Estimates, from a fitted model

Table. ML-estimated room-temperature thermal conductivity [W/(cm K)].
Gd3.2Nd0.8PtCd is 0.0302
Ag3Bi3Sb4S12 is 0.0052
As7Cd2Cu12 (P-6) is 0.120
AlGeTe3 is 0.0105
CoCuS2 is 0.075
NaGaGe3O8 is 0.0290
Au3SnP7 is 0.0307
Zr3S4Cl is 0.080
Ge0.9Sn0.1O2 is 0.180
Y2TlP3O11 is 0.0202
Fe2Si3 is 0.106
Gd7NbMo4O21 is 0.0282
RbLu(WO4)2 is 0.0271
Ca0.7Sr0.3F2 (Fm-3m) is 0.0419
Y0.9Gd0.1I3 is 0.0077
CsIn6I12C is 0.00407